* Sr16MgZn7P16 (P1): ML-r2SCAN meta-GGA ΔHf -1.11 eV atom⁻¹
* Te2Se5 (P-1): ML-r2SCAN+rVV10 ΔHf 0.04 eV atom⁻¹
* Y6Rh5Ir (Cmmm): ML-r2SCAN+rVV10 ΔHf -0.88 eV atom⁻¹
* Ag₂CoPt₃Ge₄ (P4̄m2): ML-r2SCAN meta-GGA ΔHf -0.21 eV atom⁻¹